Estimates, from a fitted model

# ML-estimated Debye temperature θ_D [K]; ML-estimated incompressibility [GPa]
Ca₀.₉₅Ba₀.₀₅O = 600 110
Cr(NH)3 = 390 23
Ta₀.₂Ru₁.₈ = 450 300
Co₄CaSb₁₂ = 290 90
TaAlCr₂ [P6₃/mmc] = 460 180
Sr₈Ga₄.₂Si₄₁.₈ = 430 77
PdYFe₄ = 350 120
Zr₂K₂Sb₂O = 200 47